# Values estimated by a neural network for materials that may not exist

BaCaMo2O8 (I-4m2)
functional: ML-r2SCAN meta-GGA
electron effective mass along [001]: 1.11 m₀

Ra2SeS (R-3m)
functional: ML-r²SCAN and r²SCAN+rVV10
reflectance R (hν < Eg): 0.129

GeAsSe3 (No. 148)
functional: ML-r²SCAN+rVV10 shifted to the HSE06 gap
n⊥c (λ = 589 nm): 4.26

Pm-3m ZrRh3(100) on I-4 BPO4(100)
functional: ML-r²SCAN+rVV10 with HSE06 band edges
remark: this method failed a lab check
Schottky barrier height for holes: 6.57 eV

magnesium niobium oxide MgNb2O6 (No. 143), at 300 K
functional: ML-r²SCAN+U
lattice thermal conductivity at a crystallite size of 100 nm: 3.33 W/m-K

intermetallic CaNi2Ga2 (No. 129)
functional: ML-r2SCAN meta-GGA
−ε1/ε2 at 633 nm: 0.76

scandium rhodium copper silicide ScRhCuSi (No. 1)
functional: ML-r2SCAN meta-GGA
interband imaginary permittivity ε″ at 0.75 eV: 31.1

LiMgRhGa (F-43m)
functional: ML-r2SCAN meta-GGA
B: 99 GPa